Estimates from a network trained on simulations for materials that may not exist (not calculations).

[ML-r²SCAN] amorphous S35Al31As30Ga4 (remark: a learned potential made the glass): zero-frequency dielectric constant = 10.8
[ML-r²SCAN] amorphous Sb51S27Se22 (remark: a learned potential made the glass): zero-frequency dielectric constant = 27.4
[ML-r²SCAN] amorphous Se68Zr24Ni8 oxide (remark: a learned potential made the glass): zero-frequency dielectric constant = 10.6
[ML-r²SCAN] amorphous Bi2O3-Ga2O3-WO3-HfO2 (molar ratio 42.2:14.1:23.4:20.3) (remark: a learned potential made the glass): zero-frequency dielectric constant = 21.3
[ML-r²SCAN] amorphous N oxynitride with 10% N (remark: a learned potential made the glass): zero-frequency dielectric constant = 6.90
[ML-r²SCAN] amorphous TiO2-Al2O3 (molar ratio 86.4:13.6) (remark: a learned potential made the glass): zero-frequency dielectric constant = 24.3
[ML-r²SCAN] amorphous La2O3-Nb2O5-TiO2 (molar ratio 49.5:41:9.5) (remark: a learned potential made the glass): zero-frequency dielectric constant = 22.8
[ML-r²SCAN] amorphous HfO2-B2O3-SrO (molar ratio 75.4:9.3:15.3) (remark: a learned potential made the glass): zero-frequency dielectric constant = 15.4
[ML-r²SCAN] amorphous Te65Si21Ge14 (remark: a learned potential made the glass): zero-frequency dielectric constant = 14.6
[ML-r²SCAN] amorphous Te89Ta11 oxide (remark: a learned potential made the glass): zero-frequency dielectric constant = 24.4
[ML-r²SCAN] amorphous Al2O3-ZnO-Ga2O3-SnO2 (molar ratio 25.7:47.2:13.2:13.9) (remark: a learned potential made the glass): zero-frequency dielectric constant = 11.0
[ML-r²SCAN] amorphous Bi2O3-Nb2O5-HfO2 (molar ratio 36.4:33.1:30.5) (remark: a learned potential made the glass): zero-frequency dielectric constant = 25.6
[ML-r²SCAN] amorphous La2O3-BaO-Bi2O3 (molar ratio 56.8:30.5:12.7) (remark: a learned potential made the glass): zero-frequency dielectric constant = 22.7
[ML-r²SCAN] amorphous Hf87Ti11La2 oxide (remark: a learned potential made the glass): zero-frequency dielectric constant = 20.1
[ML-r²SCAN] amorphous CaO-SiO2-B2O3 (molar ratio 50.6:37.1:12.4) (remark: a learned potential made the glass): zero-frequency dielectric constant = 8.3
[ML-r²SCAN] amorphous S63As29Te8 (remark: a learned potential made the glass): zero-frequency dielectric constant = 9.5
[ML-r²SCAN] amorphous Se76B12Al12 oxide (remark: a learned potential made the glass): zero-frequency dielectric constant = 8.1
[ML-r²SCAN] amorphous Sn49In27Ga15Hf9 oxide (remark: a learned potential made the glass): zero-frequency dielectric constant = 15.1
[ML-r²SCAN] amorphous Si34H36N30 at 2.274 g/cm³ (remark: a learned potential made the glass): zero-frequency dielectric constant = 6.73
[ML-r²SCAN] amorphous As10Sr17Ta73 (remark: a learned potential made the glass): zero-frequency dielectric constant = 16.8
[ML-r²SCAN] amorphous ZrO2-Al2O3-TiO2-Ta2O5 (molar ratio 45.3:14.5:28.9:11.3) (remark: a learned potential made the glass): zero-frequency dielectric constant = 19.8
[ML-r²SCAN] amorphous ZrO2-SiO2-La2O3-GeO2 (molar ratio 69.2:18.4:8.1:4.3) (remark: a learned potential made the glass): zero-frequency dielectric constant = 19.2
[ML-r²SCAN] amorphous ZrO2-Bi2O3-TiO2 (molar ratio 52.8:22.7:24.5) (remark: a learned potential made the glass): zero-frequency dielectric constant = 25.9
[ML-r²SCAN] amorphous Ni54Hf29Si17 oxynitride with 50% N (remark: a learned potential made the glass): zero-frequency dielectric constant = 16.7
[ML-r²SCAN] amorphous Sn74Ge13Mg13 oxide (remark: a learned potential made the glass): zero-frequency dielectric constant = 13.6
[ML-r²SCAN] amorphous Si0.52B0.48O1.39N0.25 (remark: a learned potential made the glass): zero-frequency dielectric constant = 4.00
[ML-r²SCAN] amorphous SiO2-P2O5-Al2O3 (molar ratio 75.8:22.4:1.9) (remark: a learned potential made the glass): zero-frequency dielectric constant = 4.20
[ML-r²SCAN] amorphous C54H28N18 at 2.312 g/cm³ (remark: a learned potential made the glass): zero-frequency dielectric constant = 7.21
[ML-r²SCAN] amorphous HfO2-Al2O3 (molar ratio 92.5:7.5) (remark: a learned potential made the glass): zero-frequency dielectric constant = 17.9
[ML-r²SCAN] amorphous Ge42Te35Si23 (remark: a learned potential made the glass): zero-frequency dielectric constant = 19.8
[ML-r²SCAN] amorphous In2O3-SiO2-Al2O3-ZrO2 (molar ratio 48.4:32.8:7.8:10.9) (remark: a learned potential made the glass): zero-frequency dielectric constant = 13.0
[ML-r²SCAN] amorphous Si55P45 (density 2.608 g/cm³) (remark: a learned potential made the glass): zero-frequency dielectric constant = 17.1